Machine-learning estimates, not calculations

| crystal | theory | remark | ideal work of separation [J m⁻²] |
|---|---|---|---|
| P42/mnm MoO2(101) on P63/mmc Re(0001) | ML-predicted r2SCAN+rVV10 | - | 3 |
| pyrite-type PdSb2(111) covered by L12 ScRh3(111) | ML-predicted r2SCAN+rVV10 | - | 2.9 |
| hexagonal WS2(0001) covered by cubic SrHg(100) | ML-predicted r2SCAN+rVV10 | this method failed a lab check: work of separation | 1.3 |
| spinel ZnAl2S4(110) covered by hexagonal Ti3Se4(10-10) | ML-predicted r2SCAN+rVV10 | this method failed a lab check: work of separation | 1.1 |
| interface between Co(0001) and LiYF4(101) | ML-predicted r2SCAN+rVV10 | this method failed a lab check: a work of adhesion's change between two substrates | 0.5 |
| interface between Sr(001) and NbN(001) | ML-predicted r2SCAN+rVV10 | this method has passed no lab check, and failed one on pairs that react | 1.2 |
| cubic Co2MnSi(110) covered by cubic TaIr3(100) | ML-predicted r2SCAN+rVV10 | - | 5.2 |
| Pm-3m TbMg(100) on Fm-3m Au(100) | ML-predicted r2SCAN+rVV10 | - | 3.4 |
| interface between K(110) and 4H-type SiC(10−10) | ML-predicted r2SCAN+rVV10 | this method failed its lab check | 1.2 |
| Pnma Sb2Se3(100) on Fm-3m NaCl(110) | ML-predicted r2SCAN+rVV10 | - | 0.2 |
| cubic VN(100) covered by cubic SrTl(110) | ML-predicted r2SCAN+rVV10 | - | 1.3 |
| tetragonal Ba2ZrO4(001) covered by rhombohedral Sr2NI(0001) | ML-predicted r2SCAN+rVV10 | - | 0.2 |
| L10 MnPt(110) covered by hexagonal MgB2(10-10) | ML-predicted r2SCAN+rVV10 | - | 3.7 |
| trigonal PtS2(0001) covered by rhombohedral MgPSe3(0001) | ML-predicted r2SCAN+rVV10 | - | 0.3 |
| rhombohedral Bi4Se3(0001) covered by trigonal TiSe2(0001) | ML-predicted r2SCAN+rVV10 | - | 0.4 |
| skutterudite IrAs3(100) covered by cubic ZrIr3(100) | ML-predicted r2SCAN+rVV10 | this method failed a lab check: work of separation | 3.4 |
| Ce(111) on LaScO3(010) (orthorhombic perovskite structure) | ML-predicted r2SCAN+rVV10 | this method failed a lab check: a work of adhesion's change between two substrates | 2 |
| ZrSi2-type HfGe2(010) covered by tetragonal NbAs(001) | ML-predicted r2SCAN+rVV10 | - | 4.2 |
| body-centered tetragonal In(101) covered by orthorhombic Ru5Si3(100) | ML-predicted r2SCAN+rVV10 | - | 2.9 |
| tetragonal HgI2(001) covered by cubic ThN(111) | ML-predicted r2SCAN+rVV10 | this method failed a lab check: work of separation | 2.2 |
| eulytite-type Bi4Ge3O12(100) covered by rock-salt CdO(100) | ML-predicted r2SCAN+rVV10 | - | 0.5 |
| Fm-3m Al(111) on P213 PdGa(100) | ML-predicted r2SCAN+rVV10 | - | 2.2 |
| cubic Cs2PtCl6(111) covered by AlB2-type ThNi2(0001) | ML-predicted r2SCAN+rVV10 | this method failed a lab check: work of separation | 2 |
| orthorhombic Mo2C(101) covered by hexagonal Sm(0001) | ML-predicted r2SCAN+rVV10 | - | 3.8 |